rhombohedral Cs3TeO3F3 (R3, No. 146) / ML-DFT (r2SCAN) / formation energy from the elements -2.1 eV/atom